Estimates from a network trained on simulations for materials that may not exist (not calculations)

Within ML-r2SCAN, SrYLaO₄ (No. 107) is found to have a B_0 of 121 GPa.
Within ML-r2SCAN, LiBe4P3 (Cmcm) is found to have a shear modulus G of 57 GPa.
Within ML-r2SCAN, La₅Mg₃Zn₅In₂Pd₅ (No. 166) is found to have a bare plasma frequency ω_pl of 3.02 eV.
Sc3PdZn8 (R3m) was studied in ML-r2SCAN, where its formation energy equals -0.41 eV atom⁻¹.
Within ML-r²SCAN+rVV10 with HSE06 band edges, BiOBr(001) on a BaSiN₂(010) substrate is found to have a valence band offset of BiOBr with respect to BaSiN₂ of -2.86 eV.
Within ML-r²SCAN+rVV10 with HSE06 band edges, Li₃NbO₄(110) on a Rb₂ZnCl₄(001) substrate is found to have a valence band offset of Li₃NbO₄ with respect to Rb₂ZnCl₄ of 0.59 eV.
Within ML-r²SCAN with hybrid band edges, 4H-SiC covered by a-Zn₀.₆Mg₀.₄O (remark: a learned potential made the glass; this method failed a lab check) is found to have a conduction-edge offset (Zn₀.₆Mg₀.₄O₁ relative to 4H-SiC) of -1.42 eV.
Within ML-r²SCAN+rVV10, Hf-B-O-N glass (cation ratio Hf:B = 64:36, N/(N+O) = 0.15) (remark: a learned potential made the glass) is found to have a mass density ρ_m of 7.49 g/cm3.